Estimated by a model fitted to DFT

TaS₂(0001)/GaPO₄(10-10) interface by ML-r²SCAN+rVV10 (remark: this method failed a lab check: work of separation) => work of separation 0.14 J/m²